Predictions of a model fitted to DFT for real and hypothetical materials (not first-principles results).

We ran ML-r2SCAN with HSE06 band edges on a selenium atom occupying an arsenic lattice site in RaAl$_2$As$_2$ (P2/m, #10) (remark: further charges may be stable) and found that its charge-state transition level (0/+) under the CBM is 0.0 eV.